Hf5Sn3/ZnO(000-1) Schottky contact
functional: ML-DFT (r2SCAN)
interface energy per unit area: -3.24 J/m^2